Note: every value here is a machine-learned estimate of the named method's result; none was calculated or measured. Some random noise has been added.

The relaxed separation work obtained with ML-predicted r2SCAN+rVV10 for Tl(0001) bonded to CrB-type NbB(111) with 3.6e14 atoms/cm² of N in between (remark: this method has passed no lab check, and failed one on pairs that react) is 1.1 J/m².
Within the ML-predicted r2SCAN approximation, the relaxed work of separation for a film of Pb(111) on ruthenium diboride-type RuB2(110) with N at a coverage of 0.90 ML at the interface (remark: not checked against measurements) takes the value 0.94 J/m2.
Estimated binding energy (energy released when two neutral defects form a neutral pair) for a complex of Zr at a site normally held by Ge and a substitutional Ta atom at nearest-neighbour separation in germanium (ML-predicted HSE06): about 2.13 eV.
Evaluating the film-substrate work of separation (including relaxation, with the impurity remaining on the surface where it is more stable) for the Cu(111)/BaO-ended cubic perovskite-type BaZrO3(001) junction incorporating Cl at a dose of 1.1e15 cm^-2 (remark: not checked against measurements) with ML-predicted r2SCAN gives 0.89 J/m2.
The short answer is that the ML-predicted r2SCAN best-site segregation energy (interface minus semiconductor interior) for Ru at an interstitial site at the interface between LaRh3 and Si(111) (remark: an idealized interface) is -2.9 eV.
Entry for an interstitial Ag atom as a nearest neighbour of Te substituting for C in SiC (F-43m): ML-predicted HSE06 binding energy (drop in energy from two distant neutral defects to one neutral pair) = 0.2 eV.
What does ML-predicted HSE06 give for the neutral-state binding energy of the Cu_i defect as a nearest neighbour of the W_i defect in Sc2O3? 0.6 eV.
Applied to ZnSe (F-43m) with substitutional Bi on the Zn site sitting right next to a single Al atom replacing Zn, ML-predicted HSE06 gives the pairing energy (isolated neutral defects minus neutral pair, positive if bound) as about 0.63 eV.
According to ML-predicted HSE06, the pair binding energy (neutral charge states, negative if unbound) for Re substituting for Be immediately neighbouring one W atom in an interstitial position in BeO (P63mc) equals about 1.9 eV.
ML-predicted r2SCAN | an interstitial Mn atom at the interface between V3Pd (relaxed from COD 1523039) and Ge(110) (remark: an idealized interface) | interface segregation energy (referenced to the dopant inside the semiconductor, negative if the best interface site attracts it) | -2.63 eV
Based on ML-predicted r2SCAN, the work of separation (relaxed separated slabs minus the joined interface, per unit area, with the impurity on its preferred side) for cubic perovskite-type SrMoO3(110) coated with In(101), with 3.6e14 atoms/cm² of C at the boundary (remark: not checked against measurements) is estimated at 0.35 J/m2.
ML-predicted r2SCAN puts the relaxed work of separation (cost per unit area of detaching the film, with the impurity on the more favourable face) for SiO2(001) (α-cristobalite structure) covered first with 6.7 atoms of B per square nanometre and then with Tl(0001) (remark: not checked against measurements) at 0.0 J/m².
Applied to Zn on a host lattice site at the interface between Rh2Ge and Si(001) (remark: an idealized interface), ML-predicted r2SCAN gives the segregation energy per dopant atom as -2.2 eV.
